Approximate values from a learned model for known or invented materials (not simulated directly)

We ran ML-r2SCAN+rVV10 on the (010) surface of MgZn3S4 (space group Amm2) (from the bulk band edges) and found that its ionization energy is 6.46 eV. When the SrV4O10 (0 1 0) surface (space group P-1) (from the bulk band edges) is calculated with ML-r2SCAN+U, the ionization energy is 5.85 eV. We ran ML-r2SCAN+rVV10 on the (0001) surface of Li2TbYSe4 (space group P3) (from the bulk band edges) (remark: 4f levels left out) and found that its ionization energy is 4.72 eV. When the Cs2Hg3I8 (1 1 -1) surface (space group Cm) (from the bulk band edges) is calculated with ML-hybrid DFT (HSE06), the ionization energy is 6.40 eV. We ran ML-hybrid DFT (HSE06) on the Rb3CePu2S6 (1 0 2) surface (space group C2/m) (from the bulk band edges) and found that its ionization energy is 4.01 eV. We ran ML-hybrid DFT (HSE06) on the AuPS4 (1 1 0) surface (space group P-1) (from the bulk band edges) and found that its ionization energy is 6.42 eV. When the Pb5Te3O14 (1 1 0) surface (space group Cmce) (from the bulk band edges) is calculated with ML-hybrid DFT (HSE06), the ionization energy is 6.45 eV. We ran ML-r2SCAN+rVV10 on the caesium telluride (1 1 0) surface (space group Fm-3m) (from the bulk band edges) and found that its ionization energy is 3.60 eV. When the SrGa2Si69Sn6 (0 0 1) surface (space group Cc) (from the bulk band edges) is calculated with ML-DFT (r2SCAN), the ionization energy is 4.36 eV. When the Pb2WO5 (0 0 1) surface (space group C2/m) (from the bulk band edges) is calculated with ML-hybrid DFT (HSE06), the ionization energy is 7.45 eV. When the (100) surface of ScGaO3 (space group Pnma) (from the bulk band edges) is calculated with ML-hybrid DFT (HSE06), the ionization energy is 7.91 eV. We ran ML-hybrid DFT (HSE06) on the (001) surface of CaScTl2Br2F9 (space group P-1) (from the bulk band edges) and found that its ionization energy is 8.48 eV. When the (10-11) surface of LaFeO3 (space group R-3c) (from the bulk band edges) is calculated with ML-r2SCAN+U, the ionization energy is 4.88 eV. We ran ML-DFT (r2SCAN) on the Ca9Gd2Sc4O15F6 (10-11) surface (space group R-3) (from the bulk band edges) and found that its ionization energy is 5.24 eV. We ran ML-r2SCAN+rVV10 on the (101) surface of Ca4As2O (space group I4/mmm) (from the bulk band edges) and found that its ionization energy is 2.80 eV. When the BaFeO2 (10-11) surface (space group P63/mmc) (from the bulk band edges) is calculated with ML-hybrid DFT (HSE06), the ionization energy is 3.04 eV. When the ordered K0.5Li0.5CeSe2 (1 0 1) surface (space group Cmcm) (from the bulk band edges) is calculated with ML-r2SCAN+rVV10, the ionization energy is 3.90 eV. We ran ML-hybrid DFT (HSE06) on the silver(I) selenide (0 1 0) surface (space group Cmcm) (from the bulk band edges) and found that its ionization energy is 6.12 eV. We ran ML-hybrid DFT (HSE06) on the Sn9As8Se17S3 (0 0 1) surface (space group P21/m) (from the bulk band edges) and found that its ionization energy is 5.17 eV. We ran ML-hybrid DFT (HSE06) on the (110) surface of MgZn2Te3 (space group Cmc21) (from the bulk band edges) and found that its ionization energy is 5.90 eV. When the (001) surface of BaNbO3Cl (space group Pnma) (from the bulk band edges) is calculated with ML-DFT (r2SCAN), the ionization energy is 7.04 eV. We ran ML-DFT (r2SCAN) on the PbTi2O5 (1 0 0) surface (space group Pbam) (from the bulk band edges) and found that its ionization energy is 5.20 eV. We ran ML-r2SCAN+rVV10 on the rubidium hexachlorostannate (0 1 0) surface (space group P21/c) (from the bulk band edges) and found that its ionization energy is 7.76 eV. We ran ML-hybrid DFT (HSE06) on the (010) surface of C13H18N2O6 (space group P-1) (from the bulk band edges) and found that its ionization energy is 6.09 eV.